formula  method  grain boundary segregation free energy [eV]
In-doped Mo at 550 K  ML-r²SCAN  -0.94
Fe-doped Pt at 550 K  ML-r²SCAN  0.08